C14H28Ta2O12Zn (P-1, #2)
functional: ML-r2SCAN+rVV10 shifted to the HSE06 gap
onset of direct absorption at 10 per μm: 4.71 eV

Sr2CrSbO6 (P21/m, #11)
functional: ML-r2SCAN+U shifted to the HSE06 gap
onset of direct absorption at 10 per μm: 4.62 eV